ML-HSE06 gives a-Ge₁₀S₈Sb₁₅Te₆₇ (remark: a learned potential made the glass) an estimated band gap E_g excluding band-tail states of 1.26 eV.
ML-r2SCAN gives the (131) surface of Pd4Sb (space group Cmmm) a work function of 4.81 eV.
ML-r2SCAN+rVV10 predicts that intermetallic Sr₂CdIn₃ (space group #156) has a bulk modulus B_0 of 39.1 GPa.
ML-r2SCAN+U gives the (12-1) surface of BaCuMnF7 (space group P21/c) (from the bulk band edges) an IP of 6.99 eV.
an ML model of a dielectric-dependent hybrid + SOC predicts that the junction between β-AlGaO₃ and β-Al₁.₅In₀.₂₅Ga₀.₂₅O₃, (−201) orientation, at the in-plane lattice constant of β-AlIn₀.₂₅Ga₀.₇₅O₃ (remark: this method failed a lab check) has a conduction-band offset (β-Al₁.₅In₀.₂₅Ga₀.₂₅O₃ minus β-AlGaO₃) of 0.19 eV.
ML-r2SCAN gives intermetallic Ti₆ZnSnIr (space group #189) a shear modulus of 58 GPa.
ML-r2SCAN gives Nb2O5 (space group C2/m) a static dielectric constant of 23.2.
ML-r2SCAN+rVV10 gives a (20-1) slab of manganese rhodium nitride (Mn₁₂Rh₄N) (space group #10) a work function of 4.37 eV.